Surrogate-model predictions

With ML-predicted r2SCAN+rVV10, we obtain for Rh(100) (Fm-3m) deposited on NbB2(10-11) (P6/mmm) a work of separation (WoS) of 4.5 J/m².
With ML-predicted r2SCAN+rVV10, we obtain for Pr2O2Te(103) (I4/mmm) deposited on ZnGa2O4(110) (Fd-3m) a work of separation (WoS) of 1.3 J/m².
With ML-predicted r2SCAN+rVV10, we obtain for TiC(100) (Fm-3m) deposited on Sc2C(01-11) (P-3m1) a work of separation (WoS) of 2.5 J/m².
With ML-predicted r2SCAN+rVV10, we obtain for YCu5(11-21) (P6/mmm) deposited on Hf(0001) (P6_3/mmc) a work of separation (WoS) of 3.6 J/m².